Estimates for ideal, clean interfaces

When Nb3B2 (110) covered by NbAs2 (001) is calculated with ML-estimated r2SCAN+rVV10, the work of separation is 3.87 J/m². We ran ML-estimated r2SCAN+rVV10 on Pm-3m YbHg(111) on P63mc AlN(10-10) (remark: this method failed a lab check: work of separation) and found that its work of separation is 1.88 J/m². When ZnSe (110) covered by ZrSi (010) is calculated with ML-estimated r2SCAN+rVV10 (remark: this method failed a lab check: work of separation), the work of separation is 0.57 J/m². We ran ML-estimated r2SCAN+rVV10 on FeSi (100) covered by NdGa2 (10-12) (remark: this method failed a lab check: work of separation) and found that its work of separation is 3.24 J/m². We ran ML-estimated r2SCAN+rVV10 on Pm-3m PaIr3(100) on P63/mmc Hf(10-10) and found that its work of separation is 5.69 J/m². When I41md NbP(001) on Fm-3m Na2Se(111) is calculated with ML-estimated r2SCAN+rVV10 (remark: this method failed a lab check: work of separation), the work of separation is 0.8 J/m². When Pt (100) covered by LiTl (111) is calculated with ML-estimated r2SCAN+rVV10, the work of separation is 3.55 J/m². We ran ML-estimated r2SCAN+rVV10 on CaSO4 (001) covered by Fe3Al2Si4 (010) (remark: this method failed a lab check: work of separation) and found that its work of separation is 0.57 J/m². When KNdS2 (0001) covered by PtSi (011) is calculated with ML-estimated r2SCAN+rVV10 (remark: this method failed a lab check: work of separation), the work of separation is 0.45 J/m². When ZrAl3 (001) covered by Os (10-10) is calculated with ML-estimated r2SCAN+rVV10, the work of separation is 5.01 J/m². When P6/mmm FeSn(0001) on P63/mcm Ta5N6(0001) is calculated with ML-estimated r2SCAN+rVV10, the work of separation is 2.74 J/m². When R3c BiAlO3(11-20) on F-43m InSb(110) is calculated with ML-estimated r2SCAN+rVV10, the work of separation is 0.78 J/m².